Machine-learning estimates, not calculations

## monoclinic HfO2, Na-on-Hf substitution and the S_O substitutional defect side by side
surrogate HSE06 results
binding energy of the +3 complex: 4.76 eV